Properties predicted by machine learning for known or invented materials (not calculations)

crystal  method  remark  electron barrier [eV]
R-3m Ca2AsI(10-14) with an I4/mmm In(101) overlayer  ML-r2SCAN+rVV10 with HSE06 band edges  this method failed a lab check  0.96
Fm-3m CaS(100) with a Fm-3m Au(111) overlayer  ML-r2SCAN+rVV10 with HSE06 band edges  this method failed a lab check  1.53
F-43m ZnS(110) with a Pm-3m MgAg(111) overlayer  ML-r2SCAN+rVV10 with HSE06 band edges  this method failed a lab check  1.40
R-3c AlF3(10-14) with a P42/mnm CoGa3(001) overlayer  ML-r2SCAN+rVV10 with HSE06 band edges  this method failed a lab check  3.17
F-43m ZnS(110) with a Cmcm Hf3AlN(010) overlayer  ML-r2SCAN+rVV10 with HSE06 band edges  this method failed a lab check  1.04
Fm-3m Pd(111) on Pm-3m BaZrO3(100)  ML-r2SCAN+rVV10 with HSE06 band edges  this method failed a lab check  2.22
C2/c Bi2Se3O10(110) with a P63/mmc AuSn(10-10) overlayer  ML-r2SCAN+rVV10 with HSE06 band edges  this method failed a lab check  1.11
C2/m Ni3Sn4(100) on Cm AlGa3N4(010) [wurtzite (11-20)]  ML-r2SCAN+rVV10 with HSE06 band edges  this method failed a lab check  1.62
Fd-3m ZnAl2O4(110) with an Im-3m Nb(100) overlayer  ML-r2SCAN+rVV10 with HSE06 band edges  this method failed a lab check  2.09
P42/mnm ZnF2(100) with an I4/mmm TaNi2(001) overlayer, lattice match 2  ML-r2SCAN+rVV10 with HSE06 band edges  this method failed a lab check  1.71
R-3 BaSnF6(11-20) with a C2/m TaAs2(100) overlayer  ML-r2SCAN+rVV10 with HSE06 band edges  this method failed a lab check  1.25
R-3c LaAlO3(10-11) with a P63/mmc Hf2S(0001) overlayer  ML-r2SCAN+rVV10 with HSE06 band edges  this method failed a lab check  1.04
P-4m2 InGaP2(112) [zincblende (110)] with a P-31m Ta2N(10-10) overlayer  ML-r2SCAN+rVV10 with HSE06 band edges  this method failed a lab check  0.88
I4/mmm Ba2ZrO4(110) with a Pm-3m Sr3SnO(100) overlayer  ML-r2SCAN+rVV10 with HSE06 band edges  this method failed a lab check  0.63
F-43m CuI(110) with a Fd-3m ZrMo2(110) overlayer  ML-r2SCAN+rVV10 with HSE06 band edges  this method failed a lab check  1.29
I-42m Cu2HgSiTe4(001) with an Im-3m Fe(110) overlayer  ML-r2SCAN+rVV10 with HSE06 band edges  this method failed a lab check  0.41
P42/mnm Bi2MgO6(101) with a Pm-3m Cu3Au(100) overlayer  ML-r2SCAN+rVV10 with HSE06 band edges  this method failed a lab check  -0.97
P4/mcc TaTe4(100) on Pnma SrTa2O6(100)  ML-r2SCAN+rVV10 with HSE06 band edges  this method failed a lab check  1.61
P4/mmm BaNb4O6(001) on R-3m RbTbSe2(10-14), fit 2  ML-r2SCAN+rVV10 with HSE06 band edges  this method failed a lab check; 4f levels left out  0.99
Fd-3m LaRu2(110) on I-42d CuInSe2(110)  ML-r2SCAN+rVV10 with HSE06 band edges  this method failed a lab check  -0.08
Fdd2 Y3Ge5(001) on I4/mmm Ba2SnO4(001)  ML-r2SCAN+rVV10 with HSE06 band edges  this method failed a lab check  0.85
Fm-3m PbSe(100) with a P21/c Pd7Se2(001) overlayer  ML-r2SCAN+rVV10 with HSE06 band edges  this method failed a lab check  0.10
Pm-3m Sr3BiN(110) with a Fm-3m HfC(100) overlayer  ML-r2SCAN+rVV10 with HSE06 band edges  this method failed a lab check  0.91
Pm-3m SrZrO3(110) with a Cmcm Pd3S(001) overlayer  ML-r2SCAN+rVV10 with HSE06 band edges  this method failed a lab check  2.02
Fm-3m Ag(110) on P63mc AlN(0001)A, fit 2  ML-r2SCAN+rVV10 with HSE06 band edges  this method failed a lab check  2.98
Fm-3m HfN(100) on Fd-3m MgAl2O4(100)  ML-r2SCAN+rVV10 with HSE06 band edges  this method failed a lab check  2.35
I-42d ZnGeAs2(110) with a Fm-3m Cu(110) overlayer  ML-r2SCAN+rVV10 with HSE06 band edges  this method failed a lab check  0.61
Fd-3m MgAl2O4(110) with an Imm2 Cu2SnTe3(010) overlayer  ML-r2SCAN+rVV10 with HSE06 band edges  this method failed a lab check  3.48
P-3m1 Ag2F(01-11) on P63mc GaN(11-20)  ML-r2SCAN+rVV10 with HSE06 band edges  this method failed a lab check  1.64
Fm-3m CaO(100) with a Pnma CoB(110) overlayer  ML-r2SCAN+rVV10 with HSE06 band edges  this method failed a lab check  2.41
P21/c Ba2Bi2O5(100) with a Fm-3m TaN(100) overlayer  ML-r2SCAN+rVV10 with HSE06 band edges  this method failed a lab check  0.35
Pn-3m SiC2N4(111) with a P63/mcm Ti5Si3(10-11) overlayer  ML-r2SCAN+rVV10 with HSE06 band edges  this method failed a lab check  2.35